# Neural-network predictions (not simulated directly)

When the In0.75Al0.1875Ga0.0625As/In0.1875Al0.8125As0.1875Sb0.8125 interface, coherently strained to (001)-oriented In0.875Al0.125As is calculated with ML-HSE06+SOC (remark: this method failed a lab check), the ΔE_v (In0.75Al0.1875Ga0.0625As relative to In0.1875Al0.8125As0.1875Sb0.8125) is -0.4 eV.
When InIrHfMg in P4mm, No. 99 is calculated with ML-DFT (r2SCAN), the bulk modulus B_0 is 102 GPa.
When PdCa2Sr in C2/m, No. 12 is calculated with ML-DFT (r2SCAN), the shear modulus G is 11 GPa.
We ran ML-DFT (r2SCAN) on Cs3RbAu4 in Pmmm and found that its m_h is 0.24 m_0.
We ran ML-DFT (r2SCAN) on Ir4La8Ba in C2/m, No. 12 and found that its estimated bandgap energy is 0.0 eV.
When La2K3Br9 in R-3c, No. 167 is calculated with ML-r2SCAN+rVV10, the m_h is 2.7 m_0.
When amorphous In48Hf44W8 oxide is calculated with ML-r2SCAN with HSE06's shift (remark: a learned potential made the glass; this method failed a lab check), the estimated Tauc gap is 3.8 eV.
We ran ML-r2SCAN+rVV10 with HSE06 band edges on a P-3m1 ZrTe2(0001)/Fd-3m MgAl2O4(110) Schottky contact (remark: this method failed a lab check) and found that its Schottky barrier Φ_n is 4.4 eV.
We ran ML-DFT (r2SCAN) on a (100)-oriented Ta3Ti2Ge4 surface in P21/c, No. 14 and found that its specific surface energy is 1.6 J m⁻².
When Sn2MgBaO6 in R3, No. 146 (temperature: 300) is calculated with ML-DFT (r2SCAN), the average lattice thermal conductivity κ_L at 300 K without isotope scattering (Boltzmann transport equation, r2SCAN) is 5 W/mK.
We ran ML-DFT (r2SCAN) on a (101)-oriented Ru28Al9Nb23ZrHf3 surface in P-4, No. 81 and found that its work function φ is 4.1 eV.
When OsSi2O7 in C2/c, No. 15 (at a temperature of 300 K) is calculated with ML-r2SCAN+U, the lattice thermal conductivity κ_pure of isotopically pure material is 10 W/mK.
When Ge2SiO4 in Pnma, No. 62 is calculated with ML-r2SCAN+U, with HSE06's ε∞, the static dielectric constant ε_0 is 9.
When Hg in the Ni matrix (T = 650 K) is calculated with ML-DFT (r2SCAN), the free energy of grain boundary segregation is -0.8 eV.
When N hopping between interstitial positions in NbZr2CN2 in I4/mmm, No. 139 (path: the easiest) is calculated with ML-r2SCAN on a learned potential's paths, the migration energy is 1.2 eV.
When LiAl7SiPd4 in Fmm2, No. 42 is calculated with ML-DFT (r2SCAN), the ΔH_f is -0.6 eV atom⁻¹.